Machine-learning estimates for possibly hypothetical materials

Crystal & Space group & Case & Theory & Remark & Result \\
\hline
Sc2Ag3Au & P4mm & Au and Ag on each other's sites, charge: 0 & ML-r2SCAN meta-GGA & - & total energy change on exchanging the positions of two nearby atoms 0.05 eV \\
junction between β-AlGaO$_{3}$ and β-In$_{0.25}$Al$_{0.75}$GaO$_{3}$ grown on β-In$_{0.25}$Ga$_{1.75}$O$_{3}$(001) & - & - & an ML model of a dielectric-dependent hybrid+SOC & this method failed a lab check & conduction band offset ΔE$_{c}$ (positive if lower in β-AlGaO$_{3}$) -0.40 eV \\
CaBa$_{2}$As$_{2}$ & #36 & - & ML-r2SCAN and r2SCAN+rVV10 & - & static relative permittivity 15.5 \\
VCoNaS$_{4}$ & #74 & (011) surface plane & ML-r2SCAN meta-GGA & - & work function φ 4.44 eV \\